Rough figures, taken from calculations and perturbed at random

At the approximate HSE06 level, a Zr_Al-La_Al pair in alpha-alumina [R-3c, rhombohedral] shows a pair binding energy (isolated defects minus complex) for Fermi level at the valence band maximum of -0.24 eV.

According to approximate HSE06, a Si_C-Sc_Si pair in 4H-silicon carbide [P6_3mc, hexagonal] has a pair binding energy (isolated defects minus complex) for Sc_Si′ + Si_C× -> (Sc_Si-Si_C)′ of -0.58 eV.

According to approximate HSE06, a V_N-C_N pair in sinoite (disilicon dinitride oxide) (remark: C_N–v_N can rearrange into a lower defect; v_N(0) can rearrange into a lower defect; v_N can rearrange into a lower defect) has a pair binding energy (isolated defects minus complex) for C_N′ + V_N× -> (C_N-V_N)′ of 0.86 eV.

According to approximate HSE06, a vacancy of O next to a vacancy of O in beta-Ga2O3 [C2/m] has a pair binding energy (isolated defects minus complex) for V_O× + V_O× -> (V_O-V_O)× of 0.07 eV.

At the approximate HSE06 level, Mg on Hf's site next to Y on Hf's site in HfO2 [Pca21] shows a pair binding energy (isolated defects minus complex) for Fermi level at the conduction band minimum of -0.3 eV.

At the approximate HSE06 level, a Ga_In-C_O pair in cubic indium oxide shows a pair binding energy (isolated defects minus complex) for neutral pair from neutral constituents of 1.15 eV.

At the approximate HSE06 level, a Mg_Ga-Al_Ga pair in wurtzite gallium nitride shows a pair binding energy (isolated defects minus complex) for Fermi level at the valence band maximum of 0.09 eV.

According to approximate HSE06, a Zn_Ga-As_Ga pair in cubic gallium arsenide has a pair binding energy (isolated defects minus complex) for As_Ga× + Zn_Ga′ -> (As_Ga-Zn_Ga)′ of 0.19 eV.

According to approximate HSE06, an O_i-C_i pair in diamond cubic silicon [Fd-3m, cubic] has a pair binding energy (isolated defects minus complex) for C_i× + O_i× -> (C_i-O_i)× of 1.88 eV.

According to approximate HSE06, a P_Si-Al_Si pair in hafnium silicate [I4_1/amd, tetragonal] has a pair binding energy (isolated defects minus complex) for Al_Si× + P_Si• -> (Al_Si-P_Si)• of 0.21 eV.

According to approximate HSE06, a Mg_Si-B_Si pair in beta-silicon nitride (remark: the host may rearrange around B_Si–Mg_Si(+1)) has a pair binding energy (isolated defects minus complex) for B_Si× + Mg_Si× + h⁺ -> (B_Si-Mg_Si)• of 1.14 eV.

According to approximate HSE06, Mg on Zn's site next to a vacancy of O in wurtzite ZnO [P63mc] has a pair binding energy (isolated defects minus complex) for Mg_Zn× + V_O× -> (Mg_Zn-V_O)× of -0.7 eV.

According to approximate HSE06, a V_Al-N_O pair in rhombohedral lanthanum aluminate (remark: the host may rearrange around v_Al(-1)) has a pair binding energy (isolated defects minus complex) for N_O••• + V_Al′ -> (N_O-V_Al)•• of 6.01 eV.

According to approximate HSE06, a Sr_Zr-C_O pair in m-zirconia (remark: the host may rearrange around C_O(+4)) has a pair binding energy (isolated defects minus complex) for C_O•••• + Sr_Zr′′ -> (C_O-Sr_Zr)•• of 2.31 eV.

According to approximate HSE06, a Ca_Al-C_N pair in w-aluminum nitride has a pair binding energy (isolated defects minus complex) for neutral pair from neutral constituents of 1.44 eV.

According to approximate HSE06, a N_O-Ga_Ge pair in rutile germanium dioxide [P4_2/mnm, tetragonal] (remark: Ga_Ge–N_O(+4) may not be converged; N_O(+5) can rearrange into a lower defect; N_O(+5) may not be converged; the host may rearrange around N_O(+5)) has a pair binding energy (isolated defects minus complex) for Fermi level at the valence band maximum of 3.05 eV.

At the approximate HSE06 level, a F_i-S_Ge pair in germanium-I shows a pair binding energy (isolated defects minus complex) for S_Ge•• + F_i′ -> (S_Ge-F_i)• of 1.15 eV.

According to approximate HSE06, a V_O-Ga_Mg pair in periclase (magnesium oxide) has a pair binding energy (isolated defects minus complex) for Ga_Mg• + V_O•• -> (Ga_Mg-V_O)••• of -0.79 eV.